## Sr4Sb2O (I4/mmm)
ML-r2SCAN results
shear modulus: 30.2 GPa

## Zr2TiAg (P4/mmm)
ML-r2SCAN results
shear modulus: 38.2 GPa

## La2Zr10PdRh7Au (R-3m)
ML-r2SCAN results
shear modulus: 36.2 GPa

## Sc6Pt5Ge (P2/m)
ML-r2SCAN results
shear modulus: 39.3 GPa

## SmNbGe (P1)
ML-r2SCAN results
shear modulus: 48.4 GPa

## Sm18Ge4As17 (R-3m)
ML-r2SCAN results
shear modulus: 48.6 GPa

## Yb3Gd3Ti4Sb2 (R3)
ML-r2SCAN+rVV10 results
shear modulus: 33.2 GPa

## CsKCd2B2Se6 (Cc)
ML-r2SCAN results
shear modulus: 8.6 GPa

## Y2Rh3Ge (P63/mmc)
ML-r2SCAN results
shear modulus: 57 GPa

## SmMn4Al8 (I4/mmm)
ML-r2SCAN results
shear modulus: 83 GPa

## Ta3Nb5 (P4/mmm)
ML-r2SCAN results
shear modulus: 39.6 GPa

## Li2MgW2O8 (P-1)
ML-r2SCAN+rVV10 results
shear modulus: 56 GPa

## Sr2AuAl7 (P4mm)
ML-r2SCAN results
shear modulus: 40.2 GPa

## Ge5Al6 (Immm)
ML-r2SCAN results
shear modulus: 40.5 GPa

## Sc2GeS5 (Cmmm)
ML-r2SCAN+rVV10 results
shear modulus: 29.0 GPa

## TaWNi6 (Pnma)
ML-r2SCAN results
shear modulus: 101 GPa

## CaSb4S3 (I4/mcm)
ML-r2SCAN+rVV10 results
shear modulus: 18.8 GPa

## Zn3SrZr2Re2O12 (Pn-3m)
ML-r2SCAN results
shear modulus: 81 GPa

## CrTeSe6 (R-3)
ML-r2SCAN+U results
shear modulus: 18.8 GPa

## Hf2Ti3Mn5Si10 (P4/mmm)
ML-r2SCAN results
shear modulus: 127 GPa

## LaFeCN (P4/nmm)
ML-PBEsol results
shear modulus: 83 GPa

## Ca3Pd4Ga2 (C2/m)
ML-r2SCAN results
shear modulus: 23.5 GPa

## NaCuAl2Si (I4/mmm)
ML-r2SCAN results
shear modulus: 35.2 GPa

## Ga8Co3PdRh (Pnma)
ML-r2SCAN results
shear modulus: 64 GPa